Wherever a method is named below, the value is a machine-learned estimate of what it would give, not a calculation or measurement. Some random noise has been added.

Surrogate r2SCAN | the interface between Ta(110) and HfO2(-111) (baddeleyite structure) containing an amount of F equivalent to 1/3 ML (remark: not checked against measurements) | relaxed interfacial work of separation | 1.21 J/m²
Estimated relaxed separation work (lower of the values for leaving the impurity on the film or on the substrate) for Rh(111) on OsO2(101) (rutile structure) with an amount of Ti equivalent to 2/3 ML trapped beneath the film (remark: not checked against measurements) (surrogate r2SCAN): about 4.32 J/m2.
Using surrogate r2SCAN+rVV10, we find that the work of separation for Li(110)/Nb-ended NbB2(0001) (aluminium diboride structure) with F at 0.40 monolayer coverage between film and substrate (remark: this method has passed no lab check, and failed one on pairs that react) is about 1.8 J/m².
Property: binding energy (drop in energy from two distant neutral defects to one neutral pair); system: the nearest-neighbour pair of vanadium at an interstitial site and vanadium substituting for Zn in ZnS (F-43m); surrogate HSE06 value: 2.86 eV.
For a complex of one Zn atom in an interstitial position and F at an interstitial site at nearest-neighbour separation in zircon, ZrSiO4, the pair binding strength (energy by which the neutral pair lies below its separate neutral constituents) expected from surrogate HSE06 is 5.2 eV.
Here the segregation energy (energy change on moving the dopant from inside the semiconductor to its most stable interface site) for substitutional Zn at the buried interface of amorphous CaO-covered Si(001) (remark: an idealized interface; a learned potential made the glass) is given by surrogate r2SCAN as -0.2 eV.
Surrogate r2SCAN | an interface between Na and SiGe(001) containing N at a site normally held by Si (remark: an idealized interface) | segregation energy per atom (most stable interface position minus a position inside the semiconductor) | about -0.8 eV
The surrogate r2SCAN result for the work of separation (relaxed separated slabs minus the joined interface, per unit area, with the impurity on its preferred side) of a film of Mo(110) on X1 oxyorthosilicate-type La2SiO5(-101) with Cl at a coverage of 0.62 ML at the interface (remark: not checked against measurements) is 0.16 J/m².
